Estimates, from a fitted model

Bear in mind that Ca0.63Er0.37F2.28 has an ML-estimated index n of 1.5.